| crystal | space group | theory | remark | predicted band gap [eV] |
|---|---|---|---|---|
| ordered Mg0.25Cd0.5Zn0.25S | Imma | ML-GW (G0W0@r2SCAN) | - | 2.19 |
| K2Se | Pca21 | ML-HSE | - | 2.88 |
| Te2PdBrF11 | C2/c | ML-HSE | - | 3.14 |
| Ba4Mo2TcO12 | R-3m | ML-HSE | - | 2.10 |
| N2H6O2 | I41/amd | ML-HSE | - | 6.08 |
| Ba2Dy3O8 | P-1 | ML-HSE | 4f levels left out | 3.58 |
| Ni2ZrO5 | Pna21 | ML-HSE | - | 1.93 |
| TlAg6PtO6 | R-3m | ML-HSE | - | 0.00 |
| Mg7Zn4NiO12 | P-3m1 | an ML model of an optimally tuned hybrid with spin-orbit coupling | - | 5.41 |
| Ba3Sc2O5Se | P4/mmm | ML-HSE | - | 3.56 |
| Ni2SiSe4 | Fddd | ML-GW (G0W0@r2SCAN) | - | 1.14 |
| Na2MgO2 | P21/c | ML-GW (G0W0@r2SCAN) | - | 5.21 |